Machine-learning estimates, not calculations

Within ML-HSE, a zirconium–iron defect pair (Zr_{Hf}–Fe_{i}) in monoclinic hafnia (P21/c, #14) (remark: shallow levels aren't counted) is found to have a charge-state transition level (+2/+3) referenced to the VBM of 1.84 eV. A platinum–copper defect pair (Pt_{Si}–Cu_{i}) in silicon-I was studied in estimated HSE, where its association energy (Pt_{Si}⁻¹ + Cu_{i}⁺¹ → (Pt_{Si}-Cu_{i})⁰, energy cost of separating the pair) equals 0.85 eV. Within surrogate HSE, Be on Si's site next to vanadium (V, which isn't a vacancy) on Si's site in 4H-SiC (P63mc) is found to have an association energy (Be_{Si}⁻² + vanadium_{Si}⁰ → (Be_{Si}-vanadium_{Si})⁻², energy cost of separating the pair) of 0.31 eV. Within surrogate HSE, a nickel–vacancy defect pair (Ni_{Ga}–V_{Ga}) in ZB gallium arsenide (remark: shallow levels aren't counted) is found to have a charge-state transition level (−4/−3) under the CBM of 0.18 eV. A vacancy–beryllium defect pair (V_{N}–Be_{i}) in hexagonal gallium nitride was studied in estimated HSE, where its association energy (V_{N}⁻¹ + Be_{i}⁺² → (V_{N}-Be_{i})⁺¹, energy cost of separating the pair) equals 2.68 eV. A lanthanum–silicon defect pair (La_{Sn}–Si_{Sn}) in alpha-tin monoxide (P4/nmm, #129) was studied in surrogate HSE, where its association energy (neutral pair from neutral constituents, energy cost of separating the pair) equals 0.3 eV. A gallium–magnesium defect pair (Ga_{Mo}–Mg_{Mo}) in 2H-molybdenum disulphide was studied in ML-estimated HSE, where its association energy (Ga_{Mo}⁻¹ + Mg_{Mo}⁰ → (Ga_{Mo}-Mg_{Mo})⁻¹, energy cost of separating the pair) equals 0.85 eV. Within ML-predicted HSE, an arsenic–cadmium defect pair (As_{Ga}–Cd_{Ga}) in beta-gallium(III) oxide is found to have an association energy (neutral pair from neutral constituents, energy cost of separating the pair) of 2.47 eV. Within ML-HSE, the molybdenum–vacancy pair moving on the zinc sublattice in wurtzite zinc oxide (q=+2) is found to have a migration barrier of 1.95 eV. Within estimated HSE, an aluminum–tin defect pair (Al_{W}–Sn_{W}) in 2H-tungsten disulfide (P63/mmc, #194) (remark: shallow levels aren't counted) is found to have a charge-state transition level (−3/−2) referenced to the VBM of 0.92 eV. Within ML-estimated HSE, a phosphorus–sodium defect pair (P_{Ge}–Na_{i}) in diamond-cubic germanium (Fd-3m, #227) is found to have an association energy (Fermi level at the valence band maximum, energy cost of separating the pair) of -0.36 eV. Cd on Zr's site next to La on Hf's site in HfZrO4 (Pc) (an ordered alloy) was studied in estimated HSE (remark: shallow levels aren't counted), where its charge-state transition level (−1/0) referenced to the VBM equals 0.91 eV.